# Output of a DFT surrogate for materials that may not exist (not calculations)

formula, space group, method, result
orthorhombic HfIn5Sc6, "Immm, no. 71", ML-r2SCAN, bulk modulus 75 GPa
monoclinic Ca3In2P4, "P21/c, no. 14", ML-r2SCAN, mean lattice thermal conductivity with one isotope of each element at 300 K by the Boltzmann equation in r2SCAN 1.82 W/(m K)